Estimated by a model fitted to DFT

Q: What does ML-r2SCAN+rVV10 give for P21/m TaSe3(001) on Ama2 Sr2SnS4(100) (remark: this method failed a lab check: work of separation)?
A: The ideal work of separation is 0.44 J/m^2.